Machine-learning estimates for real and hypothetical materials (not simulated directly)

Sr23BeHf4O32 (space group Cmmm) / ML-r2SCAN / predicted E_gap 3.78 eV